At the ML-DFT (r2SCAN) level, NiHfW3O12 [R-3, #148] shows a shear modulus of 23.5 GPa.
According to ML-DFT (r2SCAN), Hf3Mg2Al5Au10 [C2/m, #12] has a shear modulus of 42.5 GPa.
At the ML-DFT (r2SCAN) level, Li28Zr17N32 [Cm, #8] shows a shear modulus of 114 GPa.
At the ML-DFT (r2SCAN) level, V6MnCo [Pm-3, #200] shows a shear modulus of 95 GPa.
At the ML-DFT (r2SCAN) level, TiCo6Zr5 [Cmmm, #65] shows a shear modulus of 74 GPa.
At the ML-r2SCAN+rVV10 level, SrBiCuTe3 [P21/m, #11] shows a shear modulus of 18.7 GPa.
According to ML-DFT (r2SCAN), W2Pd4ZnAl [P-3m1, #164] has a shear modulus of 72 GPa.
According to ML-r2SCAN+U, Cs2Fe2VO5(PO4) [C2/m] has a shear modulus of 21.9 GPa.
According to ML-DFT (r2SCAN), YbAl2 [I41/amd, #141] has a shear modulus of 46.7 GPa.
According to ML-DFT (r2SCAN), YbAl2O4I [P42nm] has a shear modulus of 51 GPa.
At the ML-DFT (r2SCAN) level, Zr4Sc3Ta2TeN5 [P2, #3] shows a shear modulus of 101 GPa.
According to ML-r2SCAN+U, Sr3La3Mn3Ni2BiO18 [P2, #3] has a shear modulus of 77 GPa.
At the ML-DFT (r2SCAN) level, Sc3Ti4WN8 [R-3m, #166] shows a shear modulus of 185 GPa.
According to ML-DFT (r2SCAN), BaRa2RuO5 [Immm, #71] has a shear modulus of 44.4 GPa.
According to ML-DFT (r2SCAN), Ca3Rh3Ga8 [F-43m, #216] has a shear modulus of 47.3 GPa.
At the ML-r2SCAN+U level, Y7AlW8O32 [P1, #1] shows a shear modulus of 68 GPa.
According to ML-DFT (r2SCAN), Sc4Ta2C5 [C2/m, #12] has a shear modulus of 134 GPa.
At the ML-r2SCAN+rVV10 level, Ga3SbSe6 [C2/m, #12] shows a shear modulus of 13.4 GPa.
At the ML-r2SCAN+rVV10 level, Cr3Te3As2S [P-6, #174] shows a shear modulus of 30.3 GPa.
At the ML-DFT (r2SCAN) level, Ta3CoW2 [P4/mmm, #123] shows a shear modulus of 87 GPa.
According to ML-DFT (PBEsol), SrMnN [P42/mmc, #131] has a shear modulus of 45.1 GPa.
According to ML-DFT (r2SCAN), VNb4Ge3 [P-3m1] has a shear modulus of 96 GPa.
At the ML-DFT (r2SCAN) level, MgTaRhIr [F-43m] shows a shear modulus of 49.0 GPa.
According to ML-DFT (r2SCAN), Ta3In5 [I4/mmm, #139] has a shear modulus of 45.8 GPa.
At the ML-DFT (r2SCAN) level, WNi4Co [Cmmm, #65] shows a shear modulus of 105 GPa.
At the ML-DFT (r2SCAN) level, Y2NiSn6 [Cmmm, #65] shows a shear modulus of 44.4 GPa.
At the ML-DFT (r2SCAN) level, SrHfN2 [I-42d, #122] shows a shear modulus of 32.5 GPa.
At the ML-DFT (r2SCAN) level, Mg2CoGe6 [P-3m1] shows a shear modulus of 24.7 GPa.
At the ML-DFT (r2SCAN) level, NaLiMgCl4 [P1] shows a shear modulus of 10.7 GPa.
According to ML-r2SCAN+rVV10, Sr6Li2CN10 [C2/m, #12] has a shear modulus of 33.7 GPa.
At the ML-r2SCAN+rVV10 level, KSr5Ge3Sb3 [Fm-3m] shows a shear modulus of 21.2 GPa.
According to ML-r2SCAN+rVV10, CoICl2 [Cmcm, #63] has a shear modulus of 9.6 GPa.